Estimated by a model fitted to DFT

ML-predicted HSE06 gives a complex of an extra, interstitial cobalt atom and an extra, interstitial hydrogen atom in diamond-cubic Ge a binding energy (positive if they attract) (between neutral defects) of 1.5 eV. ML-estimated r2SCAN predicts that the -2 state of interstitial S atoms in GeO2 (α-quartz) has a long-range migration barrier of 0.54 eV. estimated r2SCAN predicts that Cl interstitial, q = +3 in monoclinic ZrO2 has a hopping barrier for long-range diffusion of 2.14 eV. ML-predicted HSE06 predicts that strontium migration by the interstitial mechanism in HfZrO4 (Pc) (ordered ferroelectric, charge +2) has a migration barrier of 2.03 eV. estimated HSE06 gives a single La vacancy next to Br at a site normally held by O in rhombohedral LaAlO3 a binding energy (positive if they attract) (between neutral defects) of 7.39 eV. surrogate HSE06 gives a complex of one B atom in place of a host Ga atom and B at a site normally held by Ga at nearest-neighbour separation in wurtzite GaN (P63mc) an equilibrium binding energy at the valence band's top of 0.47 eV. ML-estimated HSE06 predicts that a single Co interstitial and F on the O sublattice side by side in hexagonal La2O3 (P-3m1) has a binding energy with the Fermi level at mid-gap of -0.04 eV. ML-estimated HSE06 gives the 1NN complex of the Ag_Ca substitutional defect with an interstitial F atom in fluorite CaF2 an energy lowering upon pairing, Ag_Ca(-1) + F_i(-1) → Ag_Ca–F_i(-2) of -0.16 eV. ML-HSE06 predicts that Si on C's site next to interstitial Co in C (Fd-3m) (remark: shallow levels aren't counted) has a transition level above valence band (+1/0) of 3.83 eV. ML-estimated HSE06 gives the 1NN complex of a single N atom replacing O with interstitial F in wurtzite ZnO (P63mc) a binding energy (attraction positive) for N_O(0) + F_i(0) → N_O–F_i(0) of 1.1 eV. estimated HSE06 predicts that the Be interstitial with one O atom in place of a host P atom as its nearest neighbour in zinc-blende InP (remark: shallow levels aren't counted) has a thermodynamic +2/+1 level above the valence band of 0.55 eV. ML-predicted HSE06 predicts that P on As's site next to Sc on Ga's site in zinc-blende GaAs has a neutral complex dissociation energy of 0.13 eV. ML-predicted HSE06 predicts that a Cu_i interstitial beside platinum in place of one silicon atom in silicon has a binding energy (positive if they attract) (Pt_Si(0) + Cu_i(+1) → Pt_Si–Cu_i(+1)) of 0.49 eV. surrogate HSE06 gives Ag in interstitial configuration [0] in α-Al2O3 a diffusion barrier of 1.25 eV. ML-estimated r2SCAN predicts that the W_Zn–V_Zn complex carrying total charge -2 in ZnSe (F-43m) (zinc-blende) has a long-range migration barrier of 1.78 eV. ML-predicted HSE06 predicts that a missing Y atom beside Zn at an Y site in cubic Y2O3 (remark: shallow levels aren't counted) has a ε(0/-1) referenced to the valence band edge of 1.53 eV. ML-HSE06 predicts that Cu in place of one Si atom paired with substitutional Na on the Si sublattice in alpha-quartz SiO2 (P3221) (remark: shallow levels aren't counted) has a +1/0 thermodynamic level (from VBM) of 1.11 eV. estimated HSE06 gives Ga on the Sb sublattice and substitutional Ge on the Ga site side by side in zinc-blende GaSb (F-43m) a binding energy (positive if they attract) (between neutral defects) of 1.31 eV. surrogate HSE06 gives a complex of B on the Hf site and a Ti_Hf substitution in monoclinic HfO2 (P21/c) a binding energy, neutral complex from neutral partners of 0.32 eV. surrogate r2SCAN gives mobile interstitial S in charge state +2 in AlN (P63mc) (wurtzite) a kinetic barrier to long-range diffusion of 1.61 eV. ML-HSE06 gives the Ca_Sr substitutional defect as a nearest neighbour of an extra C atom between lattice sites in tetragonal SrTiO3 (I4/mcm) a binding energy evaluated at mid-gap of 0.41 eV. ML-predicted r2SCAN gives S migration by the interstitial mechanism in Si2N2O (Cmc21) (orthorhombic, charge +2) a migration barrier of 0.89 eV. ML-estimated HSE06 predicts that a complex of Be at an Al site and a Mn atom at an interstitial site in zinc-blende AlAs (F-43m) has a reaction energy gain for Be_Al(-1) + Mn_i(0) → Be_Al–Mn_i(-1) of 0.25 eV. ML-HSE06 predicts that La occupying one B site as a nearest neighbour of Cl at a site normally held by N in cubic BN (remark: shallow levels aren't counted) has a +2/+1 ionization level above the VBM of 4.67 eV. ML-estimated HSE06 predicts that a complex of Mg on the Mo site and a P atom occupying a S site in bulk 2H-MoS2 has an equilibrium binding energy at mid-gap of 0.4 eV. ML-predicted HSE06 predicts that a single Cu interstitial with Al substituting for Ti as its nearest neighbour in anatase TiO2 has a binding energy for E_F pinned at the conduction band's bottom of 0.35 eV. ML-HSE06 gives Ge occupying one Zn site immediately neighbouring Ga at an interstitial site in InGaZnO4 (P2/m) (an ordered alloy) an energy gain upon Ge_Zn(+2) + Ga_i(+1) + e⁻ → Ge_Zn–Ga_i(+2) of -0.42 eV. ML-HSE06 predicts that a nearest-neighbor pair of a H interstitial and Cd in place of one Si atom in β-Si3N4 (remark: shallow levels aren't counted) has a 0/-1 level, VBM-referenced of 0.91 eV. ML-HSE06 gives P at a site normally held by Sn directly beside the S_O substitutional defect in litharge-type SnO a binding energy for P_Sn(-1) + S_O(0) → P_Sn–S_O(-1) of 0.39 eV. surrogate HSE06 predicts that the C-on-O substitution and Be on the In sublattice side by side in bixbyite In2O3 (remark: shallow levels aren't counted) has a ε(+5/+3) − E_V of 1.94 eV. ML-predicted r2SCAN predicts that B on the Mg site paired with a Mg vacancy, q = -1 in MgO (Fm-3m) (rock-salt) has a migration energy of 2.17 eV. surrogate HSE06 predicts that B replacing a Ge atom next to an extra, interstitial Na atom in zinc-blende SiGe (an ordered alloy) has a Fermi-level-dependent binding energy at the conduction band's bottom of 0.29 eV.